Values estimated by a neural network for real and hypothetical materials (not simulated directly):

| compound | symmetry | method | result |
|---|---|---|---|
| LiZn2LaO4 | Cmmm | ML-r²SCAN | formation energy from the elements -2.24 eV per atom |
| K2InAlTe4 | I-4 | ML-r2SCAN+rVV10 | effective hole mass 0.70 mₑ |